Values estimated by a neural network for known or invented materials:

Calculations on RuInFrF10 in P1 with ML-r2SCAN meta-GGA yield an electronic zero-frequency reflectivity R(0) of 0.0597. Calculations on RuLa2H6 in Fm-3m with ML-HSE06 hybrid DFT yield an electronic zero-frequency reflectivity R(0) of 0.200. Calculations on Fe8O15H6 in P1 with ML-HSE06 hybrid DFT yield an electronic zero-frequency reflectivity R(0) of 0.134. With ML-r²SCAN+U+rVV10 and HSE06, we obtain for MnRbI3 in P6_3/mmc an electronic zero-frequency reflectivity R(0) of 0.101. With ML-r²SCAN+U and HSE06, we obtain for CoSr3Sb2O9 in P-1 an electronic zero-frequency reflectivity R(0) of 0.104. Calculations on TeS2 in R-3m with ML-r²SCAN and r²SCAN+rVV10 yield an electronic zero-frequency reflectivity R(0) of 0.345. Calculations on MoMn2Ca3O9 in C2/m with ML-HSE06 hybrid DFT yield an electronic zero-frequency reflectivity R(0) of 0.188. Calculations on Zn5OS4 in I4 with ML-r²SCAN and r²SCAN+rVV10 yield an electronic zero-frequency reflectivity R(0) of 0.175. With ML-r²SCAN and r²SCAN+rVV10, we obtain for Sn5Se2I6 in C2/m an electronic zero-frequency reflectivity R(0) of 0.248. With ML-r²SCAN and r²SCAN+rVV10, we obtain for Sn2URb3S6 in Cm an electronic zero-frequency reflectivity R(0) of 0.189. With ML-r²SCAN+U and HSE06, we obtain for AsO2 in Pnma an electronic zero-frequency reflectivity R(0) of 0.085. With ML-r²SCAN and HSE06, we obtain for CuHfTiO5 in P212121 an electronic zero-frequency reflectivity R(0) of 0.133. Calculations on Pd3In2AlTb9S21 in P1 with ML-r2SCAN meta-GGA yield an electronic zero-frequency reflectivity R(0) of 0.225. With ML-HSE06 hybrid DFT, we obtain for AcGa2SiO4F5 in P-62m an electronic zero-frequency reflectivity R(0) of 0.0570. With ML-r2SCAN meta-GGA, we obtain for Cu2MgSiSe2S2 in Fmm2 an electronic zero-frequency reflectivity R(0) of 0.196. Calculations on YS2 in P2_1/c with ML-HSE06 hybrid DFT yield an electronic zero-frequency reflectivity R(0) of 0.225. With ML-r2SCAN meta-GGA, we obtain for YB3O6 in C2 an electronic zero-frequency reflectivity R(0) of 0.0665. Calculations on La2BaSe4 in Pnma with ML-r2SCAN meta-GGA yield an electronic zero-frequency reflectivity R(0) of 0.184. Calculations on Rb2O in R-3m with ML-r²SCAN and r²SCAN+rVV10 yield an electronic zero-frequency reflectivity R(0) of 0.083. Calculations on Ba2CrTaO6 in P63/mmc with ML-HSE06 hybrid DFT yield an electronic zero-frequency reflectivity R(0) of 0.132. Calculations on Ga2CaO4 in Pnma with ML-r²SCAN+U and HSE06 yield an electronic zero-frequency reflectivity R(0) of 0.104. With ML-HSE06 hybrid DFT, we obtain for Rb2In2Al2P4O18H2 in P-1 an electronic zero-frequency reflectivity R(0) of 0.0533. With ML-r²SCAN and HSE06, we obtain for HfGd2S5 in Cmcm an electronic zero-frequency reflectivity R(0) of 0.167. With ML-r2SCAN meta-GGA, we obtain for BiFeTe3 in R3c an electronic zero-frequency reflectivity R(0) of 0.445. Calculations on RhCo10Ca13O33 in P6_3 with ML-HSE06 hybrid DFT yield an electronic zero-frequency reflectivity R(0) of 0.161. With ML-HSE06 hybrid DFT, we obtain for NdO2 in P21/c an electronic zero-frequency reflectivity R(0) of 0.108. Calculations on ZnTl3F6 in P2_1/c with ML-HSE06 hybrid DFT yield an electronic zero-frequency reflectivity R(0) of 0.079. With ML-HSE06 hybrid DFT, we obtain for Hg2Cd3SeS4 in Imm2 an electronic zero-frequency reflectivity R(0) of 0.188. Calculations on AgSmBaO3 in P2_1/m with ML-HSE06 hybrid DFT yield an electronic zero-frequency reflectivity R(0) of 0.108. Calculations on C15H9N in Fdd2 with ML-HSE06 hybrid DFT yield an electronic zero-frequency reflectivity R(0) of 0.087. Calculations on Co6AlTi3Tm3O18 in C2 with ML-HSE06 hybrid DFT yield an electronic zero-frequency reflectivity R(0) of 0.125. Calculations on TiCrNaO4 in P2_1/c with ML-HSE06 hybrid DFT yield an electronic zero-frequency reflectivity R(0) of 0.121.